Estimates for ideal, clean interfaces

hexagonal cobalt(10-11) on NbRu(101); estimated r²SCAN+rVV10; separation work 4.98 J/m^2
palladium(001)/CuAl2-structured ditantalum silicide (101) interface; estimated r²SCAN+rVV10 (remark: this method has passed no lab check, and failed one on pairs that react); ideal work of separation (W_sep) 4.56 J/m^2
copper tungsten sulfide (001) on sodium azide (01-12); estimated r²SCAN+rVV10; separation work 0.25 J/m^2
ZrPtGe(101) on BaAgSb(10-12); estimated r²SCAN+rVV10 (remark: this method failed a lab check: work of separation); separation work 1.53 J/m^2
Ca(111) on Nb2O5(110) (B-type pentoxide structure); estimated r²SCAN+rVV10 (remark: this method failed a lab check: a work of adhesion's change between two substrates); ideal work of separation (W_sep) 2.97 J/m^2
Im-3m Na(110) on Fm-3m NbC(100); estimated r²SCAN+rVV10; separation work 0.99 J/m^2
bcc tungsten(111) on zirconium dodecaboride (111); estimated r²SCAN+rVV10; separation work 5.58 J/m^2
thulium(0001) on TiRu(110); estimated r²SCAN+rVV10; separation work 3.63 J/m^2
Pmmn Cu3Al(100) on Fm-3m Mg2Ge(111); estimated r²SCAN+rVV10 (remark: this method failed a lab check: work of separation); separation work 1.31 J/m^2
I4/mcm KInTe2(110) on Pm-3m BaSnO3(100); estimated r²SCAN+rVV10; separation work 0.91 J/m^2
hexagonal molybdenum ditelluride (0001) on CaZn2P2(0001); estimated r²SCAN+rVV10; separation work 0.4 J/m^2
Nb3B4(001) on tantalum(110); estimated r²SCAN+rVV10; separation work 4.52 J/m^2